Inset: CaCd$_2$; ML-estimated bulk modulus B = 53 GPa.